Neither calculated nor measured, every value below is a machine-learned model's estimate of what the named method would find. Some random noise has been added.

For reference, the surrogate r2SCAN interfacial work of separation for the V(110)/fluorite-type NiSi2(110) interface after the addition of a sheet density of 1.2e15 Cl atoms per cm² (remark: not checked against measurements) is 0.25 J/m2.
Result for one Au atom in an interstitial position with a single F interstitial as its nearest neighbour in bixbyite Y2O3 (remark: all defects neutral), surrogate HSE06 level, defect-defect binding energy: 2.16 eV.
System: a layer of CoAl(110) on a substrate of TaN(11-20) (ε-TaN structure) with C at a dose of 1.0e15 cm^-2 sandwiched between them (remark: not checked against measurements); functional: surrogate r2SCAN; film-substrate work of separation (including relaxation, with the impurity remaining on the surface where it is more stable): 1.1 J/m².
Within the surrogate r2SCAN approximation, the minimum segregation energy (interface minus semiconductor interior, at the most favourable site) for the ScGe (CrB type)/Ge(111) heterointerface hosting a single W interstitial (remark: an idealized interface) takes the value -2.3 eV.
Entry for Be on the Si sublattice at the interface of Si(001) with an overlayer of Ag3Sn (remark: an idealized interface): surrogate r2SCAN interfacial dopant segregation energy = about -1.39 eV.
With surrogate r2SCAN, the separation energy per unit area (after relaxation, impurity kept on the side that minimizes the energy) for the interface between Al(111) and MoO2(010) (tugarinovite structure) containing a sheet density of 1.1e15 Cl atoms per cm² (remark: not checked against measurements) is 0.1 J/m².
With surrogate r2SCAN, the minimum segregation energy (interface minus semiconductor interior, at the most favourable site) for a substitutional Bi atom at an interface site in the Fe3Si/Si(111) stack (remark: an idealized interface) is -0.8 eV.
For the Mg(0001)/V-ended A15-type V3Si(001) interface with 0.83 ML of B (remark: this method has passed no lab check, and failed one on pairs that react), we find the surrogate r2SCAN+rVV10 relaxed film-substrate work of separation to be 2.6 J/m2.
Turning to an extra Li atom between lattice sites at the Si(001) face beneath a layer of Pt (remark: an idealized interface), the surrogate r2SCAN interface segregation energy (referenced to the dopant inside the semiconductor, negative if the best interface site attracts it) amounts to -1.1 eV.
The surrogate r2SCAN value of the relaxed work of separation (cost per unit area of detaching the film, with the impurity on the more favourable face) for Ta2C(01-11) (anti-CdI2 structure) covered first with S at a coverage of 1/4 ML and then with Nb(110) (remark: not checked against measurements) is 2.05 J/m².
The entry for Au(001) in contact with Sc2O3(110) (bixbyite structure) across an interface containing O at 0.62 monolayer coverage (remark: this method failed a lab check: a work of adhesion's change between two substrates) records the surrogate r2SCAN+rVV10 relaxed separation energy per unit area as 1.38 J/m2.
Our surrogate HSE06 estimate of the neutral complex binding energy for the nearest-neighbour pair of the Nb_i defect and the In-on-B substitution in cubic BN is 0.2 eV.
The surrogate HSE06 result for the neutral-pair binding energy (positive when the pair is more stable than its separate neutral parts) of interstitial N paired with the N_i defect at nearest-neighbour distance in Si is about 0.9 eV.
The short answer is that the surrogate r2SCAN+rVV10 impurity-modified work of separation for β-gallia-type Ga2O3(010) coated with Rh(111), with S at an areal density of 5.8 nm^-2 at the boundary (remark: this method failed a lab check: a work of adhesion's change between two substrates) is 0.66 J/m².
With surrogate HSE06, the pairwise binding energy for HfZrO4 (Pc) with one B atom in place of a host Zr atom sitting right next to interstitial Cu (remark: all defects neutral) is about 5.3 eV.
